Within ML-r²SCAN, YAg2Al3 (space group P6/mmm) is found to have an average sound speed v_avg of 3.60 km/s.
MgAl2Zn2Fe3Pt5 (space group P3m1) was studied in ML-r²SCAN, where its average sound speed v_avg equals 2.27 km/s.
RaUTiO6 (space group P21/c) was studied in ML-r²SCAN, where its average sound speed v_avg equals 2.38 km/s.
Y3PSe2 (space group C2/m) was studied in ML-r²SCAN+rVV10, where its average sound speed v_avg equals 3.44 km/s.
Ag2Rh3Ge (space group P-3m1) was studied in ML-r²SCAN, where its average sound speed v_avg equals 2.48 km/s.
Co2VO3(PO4) (space group Cm) was studied in ML-r²SCAN+U, where its average sound speed v_avg equals 3.83 km/s.
Within ML-r²SCAN, Nb2CoAgB2 (space group P42/m) is found to have an average sound speed v_avg of 4.15 km/s.
Within ML-r²SCAN, ZrAl5P4HPd5 (space group P6/mmm) is found to have an average sound speed v_avg of 3.24 km/s.